The following values are all machine-learning estimates of the named functional's results, rather than calculations or measurements. Some random noise has been added.

The ML-HSE06 number for the neutral-pair binding energy (positive when the pair is more stable than its separate neutral parts) of the W interstitial next to P on the Si sublattice in SiGe, ordered as zinc blende (the real alloy is random) is 0.2 eV.
The ML-HSE06 defect binding energy (pair and separate parts all uncharged, positive means bound) for silicon containing one Ti atom in place of a host Si atom and the Ti interstitial as nearest neighbours is 1.2 eV.
For a pair of adjacent defects in SiGe, ordered as zinc blende (the real alloy is random) comprising a single Be atom replacing Ge and Sn on the Si sublattice (remark: all defects neutral), ML-HSE06 gives the defect-defect binding energy as 0.2 eV.
The pair binding energy (neutral charge states, negative if unbound) obtained with ML-HSE06 for SiGe, ordered as zinc blende (the real alloy is random) with substitutional Ni on the Ge site sitting right next to Pt on the Ge sublattice is 0.3 eV.
The ML-HSE06 number for the pairing energy (isolated neutral defects minus neutral pair, positive if bound) of substitutional Li and a single Ag atom replacing Si side by side in Si (Fd-3m) is 1.9 eV.
The ML-HSE06 result for the incremental interstitial binding energy of the dopant-decorated vacancy Se3V in Ge with the H_i defect attached (remark: all defects neutral) is 2.4 eV.
Result for interstitial W adjacent to Ru on a host lattice site in Ge, ML-HSE06 level, complex binding energy (sum of the two neutral formation energies minus that of the neutral pair): 1.7 eV.
What does ML-HSE06 give for the binding energy (energy released when two neutral defects form a neutral pair) of a defect pair in germanium with Cu substituting for Ge next to an extra Pd atom between lattice sites? 1.20 eV.
Turning to one Co atom in an interstitial position with a substitutional Na atom as its nearest neighbour in Si (Fd-3m), the ML-HSE06 neutral-pair binding energy amounts to 2.3 eV.
